Ru2CuGe4 in R-3m by ML-r²SCAN -> optical reflectivity R at 450 nm 48.1 %
MnMg in Cmcm, #63 by ML-r²SCAN -> optical reflectivity R at 450 nm 55.9 %
TiFe2Au2 in C2/m, #12 by ML-r²SCAN -> optical reflectivity R at 450 nm 54.5 %
LaCrRhB2C in I-4m2 by ML-r²SCAN -> optical reflectivity R at 450 nm 46.9 %
Mg2Si4B2Sb5Rh7 in R-3m, #166 by ML-r²SCAN -> optical reflectivity R at 450 nm 46.8 %
Ni2Ge in P-62m, #189 by ML-r²SCAN -> optical reflectivity R at 450 nm 46.3 %
Sc7Al6 in R-3m, #166 by ML-r²SCAN -> optical reflectivity R at 450 nm 51.7 %
Sr2LiBi2 in C2/m by ML-r²SCAN+rVV10 -> optical reflectivity R at 450 nm 41.1 %
Mg3B4Bi in C2/m by ML-r²SCAN -> optical reflectivity R at 450 nm 48.3 %
MgPd8Ag2 in C2/m, #12 by ML-r²SCAN -> optical reflectivity R at 450 nm 57.6 %
Sc2Pt9In in P4/mmm by ML-r²SCAN -> optical reflectivity R at 450 nm 63.5 %
Ca2Ag4ZnP3 in P-4m2, #115 by ML-r²SCAN -> optical reflectivity R at 450 nm 40.7 %